Q: What does ML-r2SCAN with HSE06 band edges give for a native Ga interstitial (Ga_{i}) in KGaMo2O8 (space group C2/m) (remark: further charges may be stable)?
A: The transition level ε(+1/0) measured from the VBM is 4.10 eV.

Q: What does ML-HSE06 hybrid DFT give for Cu substituting for Zn (CuZn) in wurtz-kesterite Ag2ZnSiS4 (remark: further charges may be stable)?
A: The transition level ε(+1/0) measured from the VBM is 0.01 eV.

Task: estimate the ML-r2SCAN with HSE06 band edges result for a F monovacancy (VF) in PdAlF7 (space group P2_1/c) (remark: further charges may be stable).
Answer: transition level ε(+1/0) measured from the VBM 1.23 eV

Task: estimate the ML-HSE06 hybrid DFT result for S vacancy in BaMg2S3 (space group P-3m1) (remark: further charges may be stable).
Answer: transition level ε(+1/0) measured from the VBM 2.68 eV